Calculated results with some random noise added

compound & symmetry & system & functional & remark & result \\
\hline
Si & Fd-3m & interstitially diffusing Ni in the 0 charge state, diamond-cubic & approximate HSE06 & - & hopping barrier for long-range diffusion (in all three dimensions) 0.04 eV \\
monoclinic ZrO2 & P21/c & single F interstitial and F on the O sublattice side by side & approximate HSE06 & F_O–F_i can rearrange into a lower defect; the host may rearrange around F_i(0); F_i can rearrange into a lower defect & binding energy with pair and constituents neutral 4.4 eV \\
zinc-blende InP & F-43m & O on P's site next to Se on P's site & approximate HSE06 & the host may rearrange around O_P–Se_P(0) & transition level above valence band (+2/0) 0.46 eV \\
wurtzite GaN & - & Fe in place of one Ga atom paired with P substituting for N & approximate HSE06 & - & position of the 0/-1 level above the VBM 3.07 eV \\
m-HfO2 & - & Ca atom occupying a Hf site beside Ca at a Hf site & approximate HSE06 & the host may rearrange around Ca_Hf–Ca_Hf(0); the host may rearrange around Ca_Hf(0) & fixed-charge binding energy (q = 0) 0.21 eV \\
quartz (SiO2) & P3221 & nearest-neighbour pair of Hf substituting for Si and one N atom in place of a host O atom & approximate HSE06 & the host may rearrange around Hf_Si–N_O(+4); Hf_Si–N_O(+4) may not be converged; Hf_Si–N_O(+3) may not be converged & +4/+3 level, VBM-referenced 0.52 eV \\
α-Al2O3 & R-3c & F substituting for O adjacent to substitutional La on the Al site & approximate HSE06 & - & energy gain upon F_O(+1) + La_Al(0) → F_O–La_Al(+1) 0.66 eV \\
cubic AlAs & - & Si_Al substitutional defect immediately neighbouring O at a site normally held by As & approximate HSE06 & - & binding energy with pair and constituents neutral 1.25 eV \\
InGaZnO4 & P2/m & complex of substitutional N on the O site and a vacant Ga site at nearest-neighbour separation, an ordered alloy & approximate HSE06 & the host may rearrange around N_O–v_Ga(+2); the host may rearrange around N_O(+2); the host may rearrange around v_Ga(0); v_Ga can rearrange into a lower defect & energy lowering upon pairing, N_O(+2) + v_Ga(0) → N_O–v_Ga(+2) 5.94 eV \\
bixbyite Sc2O3 & - & Si in place of one Sc atom paired with a missing O atom & approximate HSE06 & - & binding energy associated with Si_Sc(-1) + v_O(-1) + e⁻ → Si_Sc–v_O(-3) 2.23 eV \\
rutile SnO2 & - & F_O-In_Sn complex & approximate HSE06 & - & binding energy of the 0 complex 0.95 eV \\
zinc-blende ZnS & F-43m & Al substituting for Zn adjacent to Al at a site normally held by Zn & approximate HSE06 & - & neutral-state association energy 0.51 eV \\
zinc-blende GaAs & F-43m & nearest-neighbor pair of magnesium on the gallium site and beryllium substituting for gallium & approximate HSE06 & - & binding energy for Be_Ga(-1) + Mg_Ga(-1) → Be_Ga–Mg_Ga(-2) -0.35 eV \\
C & Fd-3m & Al substituting for C next to interstitial C & approximate HSE06 & - & thermodynamic 0/-1 level above the valence band 2.4 eV \\
beta-Si3N4 & P63/m & C_N-H_i pair & approximate HSE06 & - & neutral-state association energy 4.47 eV \\
NiSi2 & Fm-3m & Re on Ni moving with a neighbouring V_Ni, fluorite-type & approximate r2SCAN & The final single points moved r2SCAN's barrier by +0.30 eV, so it depends on the k-points, or on which electronic state a run finds; In r2SCAN the search met a form with two or more host atoms on other elements' sites, 2.6 eV under the path's top; The r2SCAN search in 96 sites also met a path whose top is at only about 2.8 eV & energy barrier for diffusion (excluding formation) (in all three dimensions) 4.72 eV \\